Surrogate-model predictions for known or invented materials (not calculations)

Formula & Symmetry & Case & Theory & Remark & Result \\
\hline
SiS$_{2}$ & Ibam & Co at an interstitial site (Co$_{\mathrm{i}}$), at the chemical potential limit most favorable to the defect & ML-r²SCAN+rVV10 with HSE06 band edges & further charges may be stable & defect formation energy at mid-gap 2.0 eV \\
Mg4CdS5 & I-4m2 & at 300 K & ML-DFT (r2SCAN) & - & isotopically pure κ$_{ph}$ 13 W/mK \\
BaCd$_{3}$P$_{3}$ & Pm$\bar{3}$n & - & ML-DFT (r2SCAN) & - & E$_{form}$ -0.4 eV atom⁻¹ \\
Ta$_{4}$GeC$_{2}$As & P$\bar{6}$m2 & - & ML-DFT (r2SCAN) & - & shear elastic modulus 121 GPa \\
BaMn$_{3}$Ni$_{2}$Sn$_{2}$ & C2/m & neutral Mn vacancy defect (Vac$_{\mathrm{Mn}}$), under manganese-rich conditions & ML-DFT (r2SCAN) & - & formation energy E$_{f}$ 0.8 eV \\
ordered In$_{0.5}$Ga$_{0.5}$AgTe$_{2}$ & I$\bar{4}$ & (103) surface plane & ML-r²SCAN+rVV10 & - & E$_{surf}$ 0.5 J/m² \\
ZnVAl2O6 & C2/c & - & ML-r²SCAN+U & - & hole mass 10 m_0 \\
Cs$_{2}$RbCo(CN)$_{6}$ & P2$_{1}$/c & (001) surface plane, from the bulk band edges & ML-DFT (r2SCAN) & - & E$_{vac}$ − E$_{VBM}$ 7.0 eV \\
Zr4Mn12Cr3GaRh2 & C2/m & - & ML-DFT (r2SCAN) & - & E$_{form}$ -0.2 eV atom⁻¹ \\
Au2Ga on AlGaN2(10-10) & - & - & ML-r²SCAN with HSE06 band edges & this method failed a lab check & E$_{c}$ − E$_{F}$ at the interface 1.8 eV \\
Mg4MoCd2ZnSb16 & I222 & (010) surface & ML-r²SCAN+rVV10 & - & E$_{vac}$ − E$_{VBM}$ 4.7 eV \\
NiSi$_{2}$/Ge(111) interface & - & - & ML-DFT (r2SCAN) & - & interface energy per unit area 0.7 J/m² \\
Fr$_{2}$TcF$_{6}$ & P$\bar{3}$m1 & Lu substitutional on F (Lu$_{\mathrm{F}}$) & ML-r²SCAN with HSE06 band edges & further charges may be stable & E(+1/0) - E$_{VBM}$ 3.0 eV \\
Cd$_{2}$OSe & I$\bar{4}$2d & - & ML-GW (G0W0@r²SCAN) & - & estimated band gap 0.9 eV \\
fcc Pt(111) on cubic GeTe(110) & - & - & ML-r²SCAN+rVV10 & this method failed a lab check & work of separation (WoS) 2.4 J/m² \\
Cd$_{3}$S$_{2}$Se & Cc & temperature: 300 & ML-r²SCAN+rVV10 & - & average lattice thermal conductivity κ$_{L}$ at 300 K without isotope scattering (Boltzmann transport equation, r2SCAN) 6 W/mK \\